Machine-learning estimates for known or invented materials (not first-principles results).

rhombohedral Ni₃Se₂(101̄1)/cubic PbS(110) junction / ML-r2SCAN+rVV10 (remark: this method failed a lab check) / work of separation 0.69 J/m²
rhombohedral Y₃GaO₆ (No. 148) / ML-r2SCAN meta-GGA / static dielectric constant 12.9
rhombohedral Ca₂Y₂Ag₃ (No. 166) / ML-r2SCAN meta-GGA / shear modulus 16.6 GPa
monoclinic LiGa(110) (No. 10) / ML-r2SCAN meta-GGA / surface energy 0.71 J/m2
monoclinic ordered MgZr₀.₇₅Ti₀.₂₅O₃ (No. 6) / ML-HSE06 hybrid DFT / static dielectric constant 24.2
Bi12SnO20 (I23), neutral Sn vacancy, Sn-rich / ML-r2SCAN meta-GGA / formation energy 6.69 eV
triclinic LaYTc₂O₁₀ (No. 1) / ML-r2SCAN meta-GGA / estimated band gap 2.34 eV
AuGa on InAlP2(001) / ML-r2SCAN with HSE06 band edges (remark: this method failed a lab check) / electron barrier 1.26 eV
rhombohedral ordered Sc₂MnAl₀.₅Ga₀.₅Bi (No. 148) / ML-r2SCAN+rVV10 / estimated band gap 0.00 eV
tetragonal TmAgTe₂ / ML-r2SCAN+rVV10 / shear modulus 24.8 GPa
bilayer FeOCl / ML-r2SCAN+rVV10 (remark: this method failed a lab check) / work of separation 0.222 J/m²
trigonal Y₂Au₃Al₅ (No. 164) / ML-r2SCAN meta-GGA / resistivity at 300 K 22.3 μΩ cm
cubic Sc₂ON(110) (No. 227) / ML-DFT (PBEsol) / work function 2.62 eV
cubic ScPtSb(100)/cubic KBr(100) junction, coincidence cell 2 / ML-r2SCAN+rVV10 (remark: this method failed a lab check) / work of separation 0.49 J/m²
triclinic La₃MgCu₁₂Pt₈(102̄) (No. 1) / ML-r2SCAN meta-GGA / work function 3.96 eV
tetragonal BaPdCoGe₂ (No. 119) / ML-r2SCAN meta-GGA / plasma frequency 2.86 eV
amorphous Ta₂₃.₈Al₆.₇O₆₉.₅ / ML-r2SCAN+rVV10 (remark: a learned potential made the glass) / formation energy -3.06 eV/atom
ScAuGe3 (I4mm), (111) surface / ML-r2SCAN meta-GGA / surface energy 0.54 J/m2
rhombohedral Ca₆Pu₂HfSn₃N₁₂ (No. 166) / ML-r2SCAN, averaged at 300 K, over all directions / mean hole mass 1.67 mₑ
YUAl2In3N8 (Pm-3m) / ML-r2SCAN meta-GGA / formation energy -0.69 eV/atom
PtTe₂ monolayer on a HfN(100) electrode / ML-r2SCAN+rVV10 with HSE06 band edges (remark: this method failed a lab check) / electron barrier 0.69 eV
monoclinic YW₂O₆ (No. 12) / ML-r2SCAN+U / formation energy -2.60 eV/atom
amorphous silicon-antimony-tellurium (8 at.% Si, 14 at.% Sb and 78 at.% Te) / an ML model of a learned potential / density 5.59 g/cm³
cubic NbSi₂As₂Rh (No. 216) / ML-r2SCAN meta-GGA / estimated band gap 0.00 eV
rhombohedral Ni₃WO₆(011̄2) (No. 148), from the bulk band edges / ML-HSE06 hybrid DFT / ionization potential 6.75 eV
amorphous Al₂₅.₇Sr₁₇.₉O₅₆.₄ / ML-r2SCAN meta-GGA (remark: a learned potential made the glass) / formation energy -3.16 eV/atom
PbSnO₃/LaGa₀.₅Sc₀.₅O₃ grown on LaLuO₃(001) / an ML model of a dielectric-dependent hybrid with spin–orbit coupling (remark: this method failed a lab check) / hole barrier from the first layer into the second 0.47 eV
triclinic Na₃Li₂MgNbNiAs₄ (No. 1) / ML-r2SCAN+rVV10 / estimated band gap 0.52 eV
orthorhombic rubidium tetrathiomolybdate (Rb₂MoS₄) (No. 62), (001) face / ML-r2SCAN+rVV10 / surface energy 0.23 J/m2
a-Y₀.₉Hf₀.₁O₁.₅₅/MoSe₂ monolayer / ML-r2SCAN with hybrid band edges (remark: a learned potential made the glass; this method failed a lab check) / electron barrier 2.99 eV
orthorhombic La₂InAs(001) (No. 63) / ML-r2SCAN meta-GGA / work function 3.11 eV
monoclinic N₉H₈Br₂O₃ (No. 4) / ML-r2SCAN+rVV10 / shear modulus 8.0 GPa